Surrogate-model predictions

Calculations on the La_Hf-C_i pair in HfZrO4 [Pc] (an ordered alloy) with ML-estimated HSE06 yield a binding energy evaluated at the host's own trapped hole's level of 0.31 eV.
With surrogate HSE06, we obtain for a nearest-neighbor pair of a Mg_Si substitution and a K_Si substitution in β-Si3N4 a reaction energy gain for K_Si(0) + Mg_Si(-1) → K_Si–Mg_Si(-1) of 1.72 eV.
With surrogate HSE06, we obtain for the Na_Ga substitutional defect and Cu substituting for Ga side by side in zinc-blende GaP [F-43m] a binding energy (positive if they attract) (Cu_Ga(0) + Na_Ga(-1) → Cu_Ga–Na_Ga(-1)) of 0.59 eV.
Calculations on a single Sr atom replacing Hf and Al on the Hf sublattice on neighbouring sites in monoclinic HfO2 with ML-estimated HSE06 yield a binding energy for Al_Hf(-1) + Sr_Hf(-2) → Al_Hf–Sr_Hf(-3) of 0.22 eV.
With ML-HSE06, we obtain for a nearest-neighbor pair of Zn in place of one W atom and Cl replacing a S atom in bulk 2H-WS2 a binding energy of the complex formed via Cl_S(+1) + Zn_W(-2) → Cl_S–Zn_W(-1) of 1.69 eV.
With surrogate HSE06, we obtain for a nearest-neighbor pair of a Si_O substitution and Ca substituting for In in bixbyite In2O3 [Ia-3] a binding energy (Fermi level at the host's own trapped hole's level) of 2.74 eV.
With ML-estimated HSE06, we obtain for the Be_i-Cl_i complex in diamond cubic Si [Fd-3m] a fixed-charge binding energy (q = 0) of 1.14 eV.
With surrogate HSE06, we obtain for the 1NN complex of Be on the B sublattice with Mn at an interstitial site in h-BN [P63/mmc] a reaction energy gain for Be_B(-1) + Mn_i(0) → Be_B–Mn_i(-1) of 0.78 eV.